formula; symmetry; functional; predicted band gap Eg [eV]
BaAl4Te3PbO14; Pc; ML-HSE06; 4.24
TiZr2Pb3O9; P3m1; ML-HSE06; 3.99